At the ML-r²SCANh level, Cd8 O27 S1 Ta7 V1 (P1, No. 1) shows a formation energy of -2.42 eV/atom. At the ML-r²SCAN+rVV10 level, B2 H10 Li1 N2 Na1 (P-1, No. 2) shows a formation energy of -0.39 eV/atom. At the ML-DFT (r2SCAN) level, Te5 W2 (P4_2/mmc, No. 131) shows a formation energy of 0.08 eV/atom. According to ML-r²SCAN+rVV10, Sr5Sb2OS (P4/mmm) has a formation energy of -1.94 eV/atom. According to ML-r²SCAN+U, triuranium octaoxide (U3O8) (Cmcm, No. 63) has a formation energy of -3.40 eV/atom. At the ML-DFT (r2SCAN) level, mercury(II) chloride (HgCl2) (Pnma, No. 62) shows a formation energy of -0.83 eV/atom. At the ML-DFT (r2SCAN) level, barium cuprate (BaCuO2) (I4_1/amd, No. 141) shows a formation energy of -1.80 eV/atom. At the ML-DFT (r2SCAN) level, Fe1 Pd6 Pt5 (Immm, No. 71) shows a formation energy of -0.11 eV/atom.